Estimates from a network trained on simulations for known or invented materials (not simulated directly)

ML-r2SCAN gives SrLaCd2Ag3Bi2F18 (I-4) (at 300 K) a k_L (no isotope scattering) of 0.91 W m-1 K-1.
ML-r2SCAN gives SnSr2S3F2 (Pnma) (at 300 K) a k_L (no isotope scattering) of 2.10 W m-1 K-1.
ML-r2SCAN gives Co3ZnBe3MgO8 (P2) (temperature: 300) an isotopically pure average lattice thermal conductivity at 300 K (r2SCAN, BTE) of 18.6 W m-1 K-1.
ML-r2SCAN gives Mg2FeNbO6 (R3) (temperature: 300) an isotopically pure average lattice thermal conductivity at 300 K (r2SCAN, BTE) of 7.6 W m-1 K-1.
ML-r2SCAN+U gives PbGe2O5 (Cccm) (at 300 K) a k_L (no isotope scattering) of 2.12 W m-1 K-1.
ML-r2SCAN predicts that NpPu2Li4SrS8 (P2/m) (temperature: 300) has an isotopically pure average lattice thermal conductivity at 300 K (r2SCAN, BTE) of 2.68 W m-1 K-1.
ML-r2SCAN predicts that Ba2Sr2IrO6 (P3121) has an isotopically pure average lattice thermal conductivity at 300 K (r2SCAN, BTE) of 2.07 W m-1 K-1.
ML-r2SCAN gives HgZnTe2 (I-42d) an isotopically pure average lattice thermal conductivity at 300 K (r2SCAN, BTE) of 1.16 W m-1 K-1.
ML-r2SCAN+U gives La2WZrO6 (I4/m) (at 300 K) a k_L (no isotope scattering) of 4.0 W m-1 K-1.
ML-r2SCAN+rVV10 predicts that ZnCd2Te3 (Imm2) has an isotopically pure average lattice thermal conductivity at 300 K (r2SCAN, BTE) of 4.8 W m-1 K-1.
ML-r2SCAN+rVV10 predicts that C6H18Mn2O16 (P-1) has an isotopically pure average lattice thermal conductivity at 300 K (r2SCAN, BTE) of 1.57 W m-1 K-1.
ML-r2SCAN predicts that Bi2Te2As4C (R-3) (at 300 K) has a k_L (no isotope scattering) of 1.95 W m-1 K-1.
ML-r2SCAN+U predicts that CrFe8Si6Bi4O33 (P1) (at 300 K) has a k_L (no isotope scattering) of 1.83 W m-1 K-1.
ML-r2SCAN+rVV10 gives AgBeK3P2 (P-1) an isotopically pure average lattice thermal conductivity at 300 K (r2SCAN, BTE) of 1.31 W m-1 K-1.
ML-r2SCAN+rVV10 predicts that Ca12SbP6N (C2) (at 300 K) has a k_L (no isotope scattering) of 1.64 W m-1 K-1.
ML-r2SCAN predicts that zirconium(IV) carbonate (P2_1/c) (temperature: 300) has an isotopically pure average lattice thermal conductivity at 300 K (r2SCAN, BTE) of 1.63 W m-1 K-1.
ML-r2SCAN predicts that MoNbCsSe4 (Pbcm) (temperature: 300) has an isotopically pure average lattice thermal conductivity at 300 K (r2SCAN, BTE) of 3.6 W m-1 K-1.
ML-r2SCAN predicts that Ba7Sb2Te4 (P1) (at 300 K) has a k_L (no isotope scattering) of 1.12 W m-1 K-1.
ML-r2SCAN+rVV10 gives SnNaK6P3 (P4_2nm) (at 300 K) a k_L (no isotope scattering) of 0.66 W m-1 K-1.
ML-r2SCAN+U+rVV10 predicts that In6Tl2Mn3Ti3Br32 (P3) (at 300 K) has a k_L (no isotope scattering) of 0.33 W m-1 K-1.
ML-r2SCAN+rVV10 predicts that AlMg2AgTe4 (I-42m) has an isotopically pure average lattice thermal conductivity at 300 K (r2SCAN, BTE) of 2.85 W m-1 K-1.
ML-r2SCAN+rVV10 gives AgSbTeSe (Pnma) (temperature: 300) an isotopically pure average lattice thermal conductivity at 300 K (r2SCAN, BTE) of 0.53 W m-1 K-1.
ML-r2SCAN predicts that Mg3As2 (C2/m) (at 300 K) has a k_L (no isotope scattering) of 1.47 W m-1 K-1.
ML-r2SCAN predicts that Hg3P2Se4S12 (P-1) has an isotopically pure average lattice thermal conductivity at 300 K (r2SCAN, BTE) of 0.50 W m-1 K-1.
ML-r2SCAN+rVV10 predicts that KCuZrTe3 (P21/m) (temperature: 300) has an isotopically pure average lattice thermal conductivity at 300 K (r2SCAN, BTE) of 1.18 W m-1 K-1.
ML-r2SCAN predicts that KBaInWO6 (P1) (at 300 K) has a k_L (no isotope scattering) of 3.12 W m-1 K-1.
ML-r2SCAN predicts that Mg3Al3In3P8 (Cm) (temperature: 300) has an isotopically pure average lattice thermal conductivity at 300 K (r2SCAN, BTE) of 16.4 W m-1 K-1.
ML-r2SCAN predicts that UAg2Tl2Se4 (P2_1/c) (at 300 K) has a k_L (no isotope scattering) of 0.39 W m-1 K-1.
ML-r2SCAN predicts that BaRh2Ge4S6 (Pbca) (temperature: 300) has an isotopically pure average lattice thermal conductivity at 300 K (r2SCAN, BTE) of 3.9 W m-1 K-1.
ML-r2SCAN predicts that Al8In8Zn7CdO32 (Fmm2) has an isotopically pure average lattice thermal conductivity at 300 K (r2SCAN, BTE) of 7.7 W m-1 K-1.
ML-r2SCAN+rVV10 predicts that SnCd3Zn3TlAs3S12 (P1) has an isotopically pure average lattice thermal conductivity at 300 K (r2SCAN, BTE) of 0.63 W m-1 K-1.
ML-r2SCAN+rVV10 predicts that K3PS3 (P213) has an isotopically pure average lattice thermal conductivity at 300 K (r2SCAN, BTE) of 0.47 W m-1 K-1.